- Np6S2SbSe3 (C2/m, no. 12): ML-r2SCAN+rVV10 elastic shear modulus 39 GPa
- H8Zr7 (P4/nmm, no. 129): ML-DFT-r2SCAN elastic shear modulus 39 GPa
- B2CTi2 (P63/mmc, no. 194): ML-DFT-r2SCAN elastic shear modulus 235 GPa
- (NH4)5KRe6I20 (Cm): ML-DFT-r2SCAN elastic shear modulus 4.7 GPa